ML-r2SCAN predicts that non-crystalline TeOxNy (O:N = 92:8) (remark: a learned potential made the glass) has a static dielectric constant of 23.8.
ML-r²SCAN on a learned potential's paths predicts that Ni diffusing interstitially in L21 Ni2VAl (path: the easiest) has an activation barrier for hopping of 0.15 eV.